Estimates for ideal, clean interfaces

{"formula": "cubic V3Sn (100) deposited on cubic SrTl (100)", "xc": "ML-predicted r2SCAN+rVV10", "interface separation energy [J m-2]": 2.09}
{"formula": "Fm-3m HgPo(110) on P21/c LaTaO4(100)", "xc": "ML-predicted r2SCAN+rVV10", "remark": "this method failed a lab check: work of separation", "interface separation energy [J m-2]": 0.45}
{"formula": "monoclinic TaTe2 (20-1) deposited on cubic TaC (100)", "xc": "ML-predicted r2SCAN+rVV10", "interface separation energy [J m-2]": 0.98}
{"formula": "tetragonal VNi3 (001) deposited on monoclinic ScTaO4 (110)", "xc": "ML-predicted r2SCAN+rVV10", "remark": "this method failed a lab check: work of separation", "interface separation energy [J m-2]": 1.77}
{"formula": "P21/c MoO2(010) on Pm-3m ZrIr3(100)", "xc": "ML-predicted r2SCAN+rVV10", "interface separation energy [J m-2]": 2.69}
{"formula": "Pm-3m TlCl(100) on C2/c BiO2(100)", "xc": "ML-predicted r2SCAN+rVV10", "interface separation energy [J m-2]": 0.8}
{"formula": "tetragonal TiAl (101) deposited on orthorhombic Sr2Ge (001)", "xc": "ML-predicted r2SCAN+rVV10", "remark": "this method failed a lab check: work of separation", "interface separation energy [J m-2]": 1.49}
{"formula": "cubic ScPt (110) deposited on cubic InP (100)", "xc": "ML-predicted r2SCAN+rVV10", "remark": "this method failed a lab check: work of separation", "interface separation energy [J m-2]": 2.09}
{"formula": "P-62m CaAgAs(10-10) on Pmn21 Cu2MgSiS4(010)", "xc": "ML-predicted r2SCAN+rVV10", "interface separation energy [J m-2]": 0.89}
{"formula": "R-3m NaYS2(0001) on Pnma YCuS2(001)", "xc": "ML-predicted r2SCAN+rVV10", "interface separation energy [J m-2]": 0.65}
{"formula": "Al3Sc (111) coating on B-terminated aluminium diboride-type ZrB2 (0001)", "xc": "ML-predicted r2SCAN+rVV10", "remark": "this method has passed no lab check, and failed one on pairs that react", "work of interfacial separation per unit area [J m-2]": 3.94}
{"formula": "Sr (001) coating on TiSi2 (010) (C49 type)", "xc": "ML-predicted r2SCAN+rVV10", "remark": "this method has passed no lab check, and failed one on pairs that react", "work of interfacial separation per unit area [J m-2]": 1.67}
{"formula": "P63/mmc Ti2GaN(0001) on Fm-3m LaMg3(111)", "xc": "ML-predicted r2SCAN+rVV10", "interface separation energy [J m-2]": 2.83}
{"formula": "I4/mmm MoSi2(001) on P213 CoSi(111)", "xc": "ML-predicted r2SCAN+rVV10", "interface separation energy [J m-2]": 4.3}
{"formula": "P63/mmc Ti2AlC(0001) on R-3m HgIn(11-20)", "xc": "ML-predicted r2SCAN+rVV10", "interface separation energy [J m-2]": 2.99}
{"formula": "orthorhombic RuB2 (110) deposited on hexagonal K3Bi (10-10)", "xc": "ML-predicted r2SCAN+rVV10", "remark": "this method failed a lab check: work of separation", "interface separation energy [J m-2]": 0.85}